Surrogate-model predictions

P_{O}–W_{Hf} in baddeleyite-type HfO2 was studied in ML-predicted HSE06 (remark: shallow levels aren't counted), where its charge-state transition level (-1/0) referenced to the VBM equals 3.88 eV.
Mg_{C}–Cl_{i} in 4H-SiC [P63mc] was studied in ML-HSE06, where its Eb for neutral defects (positive = bound) equals 3.57 eV.